Estimates from a network trained on simulations.

Calculations on monoclinic rubidium lead cerium oxide Rb₂PbCe₂O₆ (C2/m, no. 12) with ML-r2SCAN+rVV10 yield a m<sub>h</sub> of 3.5 m_e. Calculations on ordered Ba<sub>0.5</sub>Sr<sub>0.5</sub>As (#189) with ML-r2SCAN+rVV10 yield a m<sub>h</sub> of 0.77 m_e. With ML-r2SCAN+U, we obtain for Rb2CoF6 (Fm-3m) a m<sub>h</sub> of 14.1 m_e. Calculations on AgAlOSe (I212121) with ML-HSE06 with spin-orbit coupling where it matters, averaged at 300 K, over all directions yield an average hole effective mass (HSE06) of 1.08 m_e. Calculations on Al2AsP (P3m1) with ML-r2SCAN+rVV10 yield a m<sub>h</sub> of 0.66 m_e. With ML-r2SCAN, we obtain for Y3PO7 (Cmcm) a m<sub>h</sub> of 1.64 m_e. With ML-r2SCAN, we obtain for LiVCu2GeS5 (C2/m) a m<sub>h</sub> of 1.27 m_e. Calculations on CsRbNaAs (P-3m1) with ML-r2SCAN+rVV10 yield a m<sub>h</sub> of 3.3 m_e. Calculations on GaAgBr<sub>2</sub>Cl<sub>2</sub> (#1) with ML-r2SCAN+rVV10, without spin-orbit coupling, averaged at 300 K, over all directions yield an average effective mass of holes of 3.9 m_e. Calculations on BaLaCrTiO6 (Pmma) with ML-r2SCAN+U yield a m<sub>h</sub> of 5.7 m_e. Calculations on BaPd<sub>4</sub>Sb<sub>2</sub>O<sub>12</sub> (#87) with ML-r2SCAN+U yield a m<sub>h</sub> of 4.4 m_e. Calculations on PbMnIn<sub>2</sub>Cl<sub>6</sub> (#146) with ML-r2SCAN+U+rVV10 yield a m<sub>h</sub> of 2.70 m_e. Calculations on TlCaMnCl<sub>5</sub> (#15) with ML-r2SCAN+U+rVV10 yield a m<sub>h</sub> of 4.7 m_e. Calculations on KNa2Pd2Se3S3 (P-1) with ML-r2SCAN+rVV10 yield a m<sub>h</sub> of 2.74 m_e. Calculations on C<sub>14</sub>H<sub>7</sub>F<sub>4</sub>NO (#2) with ML-r2SCAN+U+rVV10 yield a m<sub>h</sub> of 7.9 m_e. With ML-r2SCAN, we obtain for Tl<sub>3</sub>Cd<sub>2</sub>PaTe<sub>6</sub> (#12) a m<sub>h</sub> of 0.50 m_e.